Machine-learning estimates, not calculations

rutile GeO2, complex of Al substituting for Ge and P substituting for O; ML-HSE06 (remark: shallow levels aren't counted); (0/-1) level measured from the valence band maximum: 1.99 eV